orthorhombic LaPt₂Al (Pnma) by ML-r2SCAN, from the Fermi surface -> mean plasma frequency 3.10 eV
ScGaCO (P63mc) by ML-HSE06 -> predicted band gap 2.49 eV
NbGa₃ deposited on Cd₂SeTe (001) by ML-r2SCAN -> interface energy 1.03 J/m²
monoclinic Ba₂LiGaS₄ (P2₁/m) by ML-r2SCAN -> predicted band gap 2.53 eV